Estimated by a model fitted to DFT

Ta<sub>3</sub>AlC<sub>2</sub>(0001) grown on hexagonal MoS<sub>2</sub>(0001)
functional: ML-r²SCAN+rVV10
remark: this method failed a lab check: work of separation
work of separation: 2.16 J/m²

TiH<sub>2</sub>(101) grown on LaRu<sub>2</sub>(100)
functional: ML-r²SCAN+rVV10
work of separation: 2.77 J/m²